Estimated by a model fitted to DFT

When the ε-Cu₁₅Si₄ (110)/hexagonal TaSi₂ (101̄0) interface is calculated with ML-r2SCAN+rVV10, the work per unit area to separate the interface into two free surfaces is 3.73 J m⁻².

When the tetragonal MnAl (001)/β-BeO₂H₂ (001) interface is calculated with ML-r2SCAN+rVV10 (remark: this method failed a lab check: work of separation), the work per unit area to separate the interface into two free surfaces is 0.85 J m⁻².

When the tetragonal Ni₃P (100)/tetragonal Hf₂Ge (101) interface is calculated with ML-r2SCAN+rVV10, the work per unit area to separate the interface into two free surfaces is 3.79 J m⁻².

When the orthorhombic PdSi (101)/cubic TaN (100) interface is calculated with ML-r2SCAN+rVV10, the work per unit area to separate the interface into two free surfaces is 2.07 J m⁻².

We ran ML-r2SCAN+rVV10 on the WC-type MoP (101̄1)/hexagonal LiPd (0001) interface and found that its work per unit area to separate the interface into two free surfaces is 2.99 J m⁻².

When the hexagonal NiSb (0001)/orthorhombic Ca₃GeO (110) interface is calculated with ML-r2SCAN+rVV10 (remark: this method failed a lab check: work of separation), the work per unit area to separate the interface into two free surfaces is 2.18 J m⁻².

When the fcc Al (100)/cubic SrMg (100) interface is calculated with ML-r2SCAN+rVV10, the work per unit area to separate the interface into two free surfaces is 1.76 J m⁻².

We ran ML-r2SCAN+rVV10 on the monoclinic Sr₂Ru₃O₁₀ (101̄)/double perovskite Ca₃WO₆ (001) interface (remark: this method failed a lab check: work of separation) and found that its work per unit area to separate the interface into two free surfaces is 1.63 J m⁻².